Machine-learning estimates, not calculations

{"formula": "rutile-type OsO₂(101)–Al(001) interface", "xc": "ML-r2SCAN+rVV10", "remark": "this method has passed no lab check, and failed one on pairs that react", "reversible work per unit area to separate the interface into two free surfaces [J/m²]": 3.6}
{"formula": "hcp Os(0001)/C15 HfMo₂(110) interface", "xc": "ML-r2SCAN+rVV10", "work per unit area to separate the interface into two free surfaces [J/m²]": 5.56}
{"formula": "half-Heusler LiZnP(110)/cubic BP(110) interface", "xc": "ML-r2SCAN+rVV10", "work per unit area to separate the interface into two free surfaces [J/m²]": 0.99}
{"formula": "trigonal SrZn₂As₂(10-11)/rhombohedral GeTe(11-20) interface", "xc": "ML-r2SCAN+rVV10", "work per unit area to separate the interface into two free surfaces [J/m²]": 0.49}
{"formula": "tetragonal BiOF(001)/rhombohedral CaCN₂(01-12) interface", "xc": "ML-r2SCAN+rVV10", "work per unit area to separate the interface into two free surfaces [J/m²]": 0.74}
{"formula": "Fm-3m BaSe(100) on P4/nmm BiOF(001)", "xc": "ML-r2SCAN+rVV10", "work per unit area to separate the interface into two free surfaces [J/m²]": 0.47}
{"formula": "spinel-type MgAl₂O₄(001)–CuPd(110) interface", "xc": "ML-r2SCAN+rVV10", "remark": "this method failed a lab check: a work of adhesion's change between two substrates", "reversible work per unit area to separate the interface into two free surfaces [J/m²]": 0.93}
{"formula": "body-centered tetragonal In(110)/tetragonal Hf₂Ge(101) interface", "xc": "ML-r2SCAN+rVV10", "work per unit area to separate the interface into two free surfaces [J/m²]": 2.14}